Machine-learning estimates, not calculations

Within surrogate r2SCAN+rVV10, a cubic LiTl(100)/orthorhombic YCuS2(001) junction (remark: this method failed a lab check: work of separation) is found to have a work of separation W_sep of 0.88 J/m2.
I4/mmm WSi2(101) on Pm-3m BaMoO3(100) was studied in surrogate r2SCAN+rVV10, where its work of separation W_sep equals 2.16 J/m2.
a tetragonal V8N(110)/tetragonal Y2BiO2(101) junction was studied in surrogate r2SCAN+rVV10, where its work of separation W_sep equals 2.51 J/m2.
a tetragonal Pa(101)/hexagonal Mo2GaC(10-12) junction was studied in surrogate r2SCAN+rVV10, where its work of separation W_sep equals 4.43 J/m2.
the K(110)/Ni2B(112) (CuAl2 structure) interface was studied in surrogate r2SCAN+rVV10 (remark: this method has passed no lab check, and failed one on pairs that react), where its work of separation W_sep equals 1.42 J/m2.
a hexagonal Co(0001)/monoclinic LuTaO4(010) junction was studied in surrogate r2SCAN+rVV10 (remark: this method failed a lab check: work of separation), where its work of separation W_sep equals 0.81 J/m2.
Within surrogate r2SCAN+rVV10, P63/mmc MoTe2(0001) on Fm-3m Ar(111) is found to have a work of separation W_sep of 0.16 J/m2.
a hexagonal Ti3SiC2(0001)/trigonal Er2O2Se(0001) junction was studied in surrogate r2SCAN+rVV10 (remark: this method failed a lab check: work of separation), where its work of separation W_sep equals 2.52 J/m2.
a tetragonal WSi2(001)/cubic KMgF3(100) junction was studied in surrogate r2SCAN+rVV10 (remark: this method failed a lab check: work of separation), where its work of separation W_sep equals 0.51 J/m2.
Within surrogate r2SCAN+rVV10, a tetragonal Nb5Si3(100)/cubic TbZn(100) junction is found to have a work of separation W_sep of 3.37 J/m2.
an orthorhombic FeAl3Si2(001)/tetragonal TiAl(001) junction was studied in surrogate r2SCAN+rVV10, where its work of separation W_sep equals 4.07 J/m2.
Within surrogate r2SCAN+rVV10, a cubic Pd13Te3(100)/TiO2(100) (P42/mnm) junction (remark: this method failed a lab check: work of separation) is found to have a work of separation W_sep of 0.92 J/m2.